formula	space group	system	method	remark	defect formation energy at the valence band maximum (q = -1) [eV]
BaAgTe2	C2/c	F on Te's site, in the growth that favours it most	ML-r2SCAN+rVV10 with HSE06 band edges	further charges may be stable	2.19
Tl2Se3	#12	point defect H_Se, at the allowed chemical potentials that minimize its formation energy	ML-r2SCAN+rVV10 with HSE06 band edges	further charges may be stable	2.15
Bi4Se3S3	Pmc21	Cr on Bi's site, in the growth that favours it most	ML-r2SCAN+rVV10 with HSE06 band edges	further charges may be stable	2.43
AgPS	Pnma	N on S's site, in the growth that favours it most	ML-r2SCAN with HSE06 band edges	further charges may be stable	2.70
Rb3Zn2F7	#139	point defect Zn_Rb, at the allowed chemical potentials that minimize its formation energy	ML-r2SCAN with HSE06 band edges	further charges may be stable	6.96
Rh6WO12	#148	point defect O_i, at the allowed chemical potentials that minimize its formation energy	ML-r2SCAN with HSE06 band edges	further charges may be stable	4.69
BiInS3	#11	point defect Sn_Bi, at the allowed chemical potentials that minimize its formation energy	ML-r2SCAN+rVV10 with HSE06 band edges	further charges may be stable	1.45
Sn2(SO4)3	#2	point defect Cl_O, at the allowed chemical potentials that minimize its formation energy	ML-r2SCAN+rVV10 with HSE06 band edges	further charges may be stable	4.45
Co6Hg3As4S12	#146	point defect V_Hg, at the allowed chemical potentials that minimize its formation energy	ML-r2SCAN with HSE06 band edges	further charges may be stable	1.32
SrCa(CO3)2	#26	point defect H_i, at the allowed chemical potentials that minimize its formation energy	ML-r2SCAN with HSE06 band edges	further charges may be stable	5.65
WTcS4	#187	point defect V_W, at the allowed chemical potentials that minimize its formation energy	ML-r2SCAN+rVV10 with HSE06 band edges	further charges may be stable	4.34
La2YScS6	C2/c	S vacancy, in the growth that favours it most	ML-r2SCAN+rVV10 with HSE06 band edges	further charges may be stable	4.74
CuKPS	#160	point defect O_P, at the allowed chemical potentials that minimize its formation energy	ML-r2SCAN with HSE06 band edges	further charges may be stable	3.04
BaSr3Cu8Te8	Pnma	Cu on Te's site, in the growth that favours it most	ML-r2SCAN with HSE06 band edges	further charges may be stable	2.78
Ag3NbSe2S2	#35	point defect P_S, at the allowed chemical potentials that minimize its formation energy	ML-r2SCAN+rVV10 with HSE06 band edges	further charges may be stable	2.85
BiGaSeO6	#149	point defect V_Se, at the allowed chemical potentials that minimize its formation energy	ML-r2SCAN with HSE06 band edges	further charges may be stable	8.19
RbBi3O4Cl2	#38	point defect V_O, at the allowed chemical potentials that minimize its formation energy	ML-r2SCAN with HSE06 band edges	further charges may be stable	4.90
Ge3TiO8	I-42m	Tb on Ge's site, in the growth that favours it most	ML-r2SCAN with HSE06 band edges	further charges may be stable	4.65
ZrP2S6	#84	point defect F_S, at the allowed chemical potentials that minimize its formation energy	ML-r2SCAN with HSE06 band edges	further charges may be stable	2.90
Al2BiAs	#122	point defect O_As, at the allowed chemical potentials that minimize its formation energy	ML-r2SCAN with HSE06 band edges	further charges may be stable	3.45
Cu2CdGeTe2S2	C2	F on S's site, in the growth that favours it most	ML-r2SCAN with HSE06 band edges	further charges may be stable	2.05
In2GeS	#122	point defect Ge_S, at the allowed chemical potentials that minimize its formation energy	ML-r2SCAN+rVV10 with HSE06 band edges	further charges may be stable	1.74
low-BaSi2O5	-	point defect B_Si, at the allowed chemical potentials that minimize its formation energy	ML-r2SCAN with HSE06 band edges	further charges may be stable	4.29
Li2Sn2Se3	C2/m	Mg on Li's site, in the growth that favours it most	ML-r2SCAN+rVV10 with HSE06 band edges	further charges may be stable	1.95
SrCaMg4Se6	#33	point defect V_Sr, at the allowed chemical potentials that minimize its formation energy	ML-r2SCAN+rVV10 with HSE06 band edges	further charges may be stable	2.75
Sr3MgSb2O9	#194	point defect V_Sr, at the allowed chemical potentials that minimize its formation energy	ML-r2SCAN with HSE06 band edges	further charges may be stable	4.95
MgGa2TiO6	#186	point defect H_i, at the allowed chemical potentials that minimize its formation energy	ML-r2SCAN with HSE06 band edges	further charges may be stable	6.21
B	#227	point defect Al_B, at the allowed chemical potentials that minimize its formation energy	ML-r2SCAN with HSE06 band edges	further charges may be stable	5.97
Sr4SiN4	#14	point defect V_Sr, at the allowed chemical potentials that minimize its formation energy	ML-r2SCAN with HSE06 band edges	further charges may be stable	4.29
LuB3O6	#15	point defect B_i, at the allowed chemical potentials that minimize its formation energy	ML-r2SCAN with HSE06 band edges	further charges may be stable	9.51
KTcO4	#88	point defect I_O, at the allowed chemical potentials that minimize its formation energy	ML-r2SCAN with HSE06 band edges	further charges may be stable	6.77
Bi2S3	#62	vanadium-for-Bi substitution, at the allowed chemical potentials that minimize its formation energy	ML-r2SCAN+rVV10 with HSE06 band edges	further charges may be stable	2.64